SiBi₄Te₆S₂ (I4̄3m) was studied in ML-r2SCAN meta-GGA, where its mean lattice thermal conductivity with one isotope of each element at 300 K by the Boltzmann equation in r2SCAN equals 0.53 W/(m K).
Within ML-r2SCAN meta-GGA, La₄Y₃Bi₃W₂O₂₄ (P1̄) is found to have a mean lattice thermal conductivity with one isotope of each element at 300 K by the Boltzmann equation in r2SCAN of 2.31 W/(m K).
Within ML-r2SCAN+U, NaNiInF₆ (P3̄1c) (temperature: 300 K) is found to have an isotopically pure lattice thermal conductivity of 2.80 W/(m K).
Within ML-r2SCAN meta-GGA, chromium(III) fluoride (CrF₃) (R3̄c) (temperature: 300 K) is found to have an isotopically pure lattice thermal conductivity of 19.3 W/(m K).